Please note that all values here are machine-learned estimates of the indicated method's results, not actual calculations or measurements. Some random noise has been added.

For the W(110)/β-YF3-type YF3(001) interface after the addition of 9.2 Mn atoms per square nanometre (remark: not checked against measurements), the relaxed separation work (lower of the values for leaving the impurity on the film or on the substrate) expected from ML-estimated r2SCAN is 0.94 J/m2.
The ML-estimated r2SCAN result for the work of separation (relaxed, with the impurity staying on whichever surface gives the lower energy) of the interface between Pb(111) and molybdenum disilicide-type MoSi2(001) containing 1.4e15 atoms/cm² of F (remark: not checked against measurements) is 0.30 J/m2.
Note on Au(001)/ScB2(10-11) (aluminium diboride structure) with 8.6 O atoms per square nanometre between film and substrate (remark: this method has passed no lab check, and failed one on pairs that react): relaxed work of separation (cost per unit area of detaching the film, with the impurity on the more favourable face) with ML-estimated r2SCAN+rVV10 is about 0.90 J/m².
Within ML-estimated r2SCAN+rVV10, the work of separation after relaxation for Ru(0001) in contact with Zr-ended aluminium diboride-type ZrB2(0001) across an interface containing F at an areal density of 6.4 nm^-2 (remark: this method has passed no lab check, and failed one on pairs that react) comes to 1.3 J/m2.
The value we adopt for the ML-estimated r2SCAN work of separation after relaxation of a layer of Ag(111) on a substrate of Ru-ended RuSi(111) (caesium chloride structure) with F at a dose of 1.0e15 cm^-2 sandwiched between them (remark: not checked against measurements) is about 0.61 J/m².
The ML-estimated r2SCAN+rVV10 work of separation (relaxed separated slabs minus the joined interface, per unit area, with the impurity on its preferred side) for an overlayer of Rh(111) on LiGaO2(010) (β-NaFeO2 structure) with Si impurities at 1.0e15 cm⁻² at the buried interface (remark: this method failed a lab check: a work of adhesion's change between two substrates) is 1.02 J/m2.
ML-estimated r2SCAN+rVV10 predicts the relaxed adhesion energy (work per area to split the interface, minimized over which surface keeps the impurity) for Rh(111) on LiF(001) (rock salt structure) with S at a dose of 1.0e15 cm^-2 between them (remark: this method failed a lab check: a work of adhesion's change between two substrates) to be 0.4 J/m².
We consider an overlayer of Ag(111) on N-ended Ta2N(-12-11) (ε-Fe2N structure) with 1.3e15 O atoms per square centimetre at the buried interface (remark: not checked against measurements), for which the ML-estimated r2SCAN relaxed interfacial work of separation is 0.6 J/m2.
When Bi(0001) bonded to Pd2Si(0001) (Fe2P structure) with F at 0.78 monolayer coverage in between (remark: not checked against measurements) is treated with ML-estimated r2SCAN, the work of separation is 0.45 J/m².
Applied to Mo(110) on W2C(111) (ζ-Fe2N structure) with O impurities at 6.1e14 cm⁻² where the two meet (remark: not checked against measurements), ML-estimated r2SCAN gives the interfacial work of separation (both surfaces relaxed, impurity retained by the one that binds it more strongly) as about 2.5 J/m².
